Neural-network predictions for known or invented materials (not first-principles results).

Task: estimate the ML-r2SCAN+rVV10 result for cubic HfC(100) covered by cubic GaP(100) (remark: this method failed a lab check).
Answer: work of separation 1.77 J m-2